Machine-learning estimates, not calculations

* monoclinic HfO2, Ag on Hf's site next to Sn on Hf's site: ML-predicted HSE06 (remark: shallow levels aren't counted) transition level above valence band (0/-1) 0.88 eV
* Hf0.5Zr0.5O2 in hafnia's polar orthorhombic form, with Hf and Zr in alternate (001) planes, Sc-on-Hf substitution adjacent to substitutional Re on the Hf site: surrogate HSE06 binding energy (positive if they attract) (Re_Hf(+1) + Sc_Hf(-1) → Re_Hf–Sc_Hf(0)) 0.19 eV
* wurtzite GaN, Se_N bound to a nearest-neighbour N vacancy in charge state 0: estimated r2SCAN energy barrier for diffusion (excluding formation) 4.48 eV
* zinc-blende GaAs (F-43m), vacancy of As next to interstitial Na: ML-predicted HSE06 binding energy in the neutral charge state 1.55 eV
* wurtzite ZnO (P63mc), Mg substituting for Zn adjacent to the N_O substitutional defect: estimated HSE06 binding energy (positive if they attract) (Fermi level at the valence band's top) -0.12 eV
* wurtzite AlN, Zn on the Al sublattice as a nearest neighbour of the Na_i defect: ML-estimated HSE06 stabilization energy of the pair in Zn_Al(-1) + Na_i(+1) → Zn_Al–Na_i(0) 0.87 eV
* rutile TiO2, Al on Ti's site next to Zr on Ti's site: ML-predicted HSE06 (remark: shallow levels aren't counted) location of ε(+1/0) above the valence band edge 0.35 eV
* monoclinic ZrO2 (P21/c), interstitial Cr next to interstitial F: ML-predicted HSE06 (remark: shallow levels aren't counted) +1/0 thermodynamic level (from VBM) 2.99 eV